Surrogate-model predictions

| compound | symmetry | system | functional | remark | energy of the -1/-2 transition above the valence band top [eV] |
|---|---|---|---|---|---|
| monoclinic HfO2 | P21/c | Ti substituting for Hf paired with a W_Hf substitution | surrogate HSE06 | shallow levels aren't counted | 5.08 |